Machine-learning estimates, not calculations

{"formula": "C", "sg": "Fd-3m", "case": "Be on C's site next to interstitial Cu", "xc": "ML-predicted HSE06", "remark": "shallow levels aren't counted", "transition level ε(+/0) measured from the VBM [eV]": 0.56}
{"formula": "O4SiZr", "sg": "I4_1/amd, no. 141", "case": "complex of Ta incorporated on the Zr sublattice and F incorporated on the O sublattice", "xc": "ML-estimated HSE06", "remark": "shallow levels aren't counted", "transition level ε(-/2-) measured from the VBM [eV]": 6.07}
{"formula": "wurtzite ZnO", "sg": "P63mc", "case": "O on Zn's site next to Sn on Zn's site", "xc": "ML-predicted HSE06", "remark": "shallow levels aren't counted", "transition level ε(2+/+) measured from the VBM [eV]": 1.34}
{"formula": "monoclinic HfO2", "case": "complex of an interstitial Co atom and Na incorporated on the Hf sublattice", "xc": "surrogate HSE06", "remark": "shallow levels aren't counted", "acceptor ionization energy (0/-) [eV]": 2.07}
{"formula": "2H-MoS2", "case": "complex of Ta incorporated on the Mo sublattice and Ta incorporated on the Mo sublattice", "xc": "ML-predicted HSE06", "remark": "shallow levels aren't counted", "transition level ε(-/2-) measured from the VBM [eV]": 0.36}
{"formula": "4H-CSi", "sg": "P6_3mc, no. 186", "case": "complex of an interstitial K atom and P incorporated on the Si sublattice", "xc": "estimated HSE06", "remark": "shallow levels aren't counted", "transition level ε(2+/0) measured from the VBM [eV]": 2.77}
{"formula": "tetragonal O3SrTi", "case": "complex of antisite O on the Sr sublattice and Hf incorporated on the Sr sublattice", "xc": "estimated HSE06", "remark": "shallow levels aren't counted", "transition level ε(3+/2+) measured from the VBM [eV]": 1.59}
{"formula": "HfO4Si", "sg": "I4_1/amd, no. 141", "case": "complex of In incorporated on the Si sublattice and Be incorporated on the Hf sublattice", "xc": "ML-HSE06", "remark": "shallow levels aren't counted", "acceptor ionization energy (0/-) [eV]": 1.1}
{"formula": "BN", "sg": "F-43m, no. 216", "case": "complex of an interstitial Cl atom and Sb incorporated on the B sublattice", "xc": "ML-HSE06", "remark": "shallow levels aren't counted", "acceptor ionization energy (0/-) [eV]": 4.48}
{"formula": "sapphire (Al2O3)", "case": "complex of Mg incorporated on the Al sublattice and Mg incorporated on the Al sublattice", "xc": "estimated HSE06", "remark": "shallow levels aren't counted", "acceptor ionization energy (0/-) [eV]": 0.9}
{"formula": "HfO4Zr", "sg": "Pc, no. 7", "case": "complex of an interstitial Mn atom and B incorporated on the Zr sublattice, compositionally ordered alloy", "xc": "surrogate HSE06", "remark": "shallow levels aren't counted", "transition level ε(4+/3+) measured from the VBM [eV]": 1.07}
{"formula": "wurtzite AlN", "case": "complex of Mg incorporated on the Al sublattice and C incorporated on the Al sublattice", "xc": "ML-estimated HSE06", "remark": "shallow levels aren't counted", "transition level ε(3-/4-) measured from the VBM [eV]": 5.52}
{"formula": "3C-GaP", "case": "complex of Zn incorporated on the Ga sublattice and Zn incorporated on the Ga sublattice", "xc": "estimated HSE06", "remark": "shallow levels aren't counted", "transition level ε(-/2-) measured from the VBM [eV]": 0.33}
{"formula": "diamond cubic Si", "sg": "Fd-3m", "case": "Mn on Si's site next to Sb on Si's site", "xc": "ML-estimated HSE06", "remark": "shallow levels aren't counted", "transition level ε(+/0) measured from the VBM [eV]": 0.61}
{"formula": "α-quartz O2Si", "sg": "P3_221, no. 154", "case": "complex of an O-site vacancy and Be incorporated on the Si sublattice", "xc": "ML-HSE06", "remark": "shallow levels aren't counted", "transition level ε(+/0) measured from the VBM [eV]": 1.7}
{"formula": "GaInO4Zn", "sg": "P2/m, no. 10", "case": "complex of Te incorporated on the O sublattice and Ge incorporated on the Ga sublattice, compositionally ordered alloy", "xc": "estimated HSE06", "remark": "shallow levels aren't counted", "transition level ε(5+/3+) measured from the VBM [eV]": 0.05}
{"formula": "rutile O2Sn", "sg": "P4_2/mnm, no. 136", "case": "complex of Y incorporated on the Sn sublattice and Nb incorporated on the Sn sublattice", "xc": "ML-estimated HSE06", "remark": "shallow levels aren't counted", "transition level ε(+/0) measured from the VBM [eV]": 0.4}
{"formula": "2H-S2W", "sg": "P6_3/mmc, no. 194", "case": "complex of an interstitial F atom and a W-site vacancy", "xc": "estimated HSE06", "remark": "shallow levels aren't counted", "transition level ε(-/2-) measured from the VBM [eV]": 0.83}
{"formula": "Si2N2O", "sg": "Cmc21", "case": "Sn on Si's site next to interstitial C", "xc": "surrogate HSE06", "remark": "shallow levels aren't counted", "acceptor ionization energy (0/-) [eV]": 4.08}
{"formula": "bixbyite In2O3", "sg": "Ia-3, no. 206", "case": "complex of Si incorporated on the In sublattice and P incorporated on the O sublattice", "xc": "ML-estimated HSE06", "remark": "shallow levels aren't counted", "transition level ε(4+/2+) measured from the VBM [eV]": 1.61}
{"formula": "MgO", "sg": "Fm-3m", "case": "Be on Mg's site next to interstitial C", "xc": "surrogate HSE06", "remark": "shallow levels aren't counted", "transition level ε(-/2-) measured from the VBM [eV]": 5.27}
{"formula": "cubic O3Y2", "case": "complex of N incorporated on the O sublattice and N incorporated on the O sublattice", "xc": "ML-HSE06", "remark": "shallow levels aren't counted", "transition level ε(2+/+) measured from the VBM [eV]": 2.39}
{"formula": "zinc-blende SiGe", "sg": "F-43m", "case": "Mn on Ge's site next to S on Si's site, an ordered alloy", "xc": "ML-predicted HSE06", "remark": "shallow levels aren't counted", "transition level ε(+/0) measured from the VBM [eV]": 0.86}
{"formula": "hexagonal La2O3", "sg": "P-3m1, no. 164", "case": "complex of an interstitial Be atom and Zr incorporated on the La sublattice", "xc": "estimated HSE06", "remark": "shallow levels aren't counted", "transition level ε(+/0) measured from the VBM [eV]": 4.8}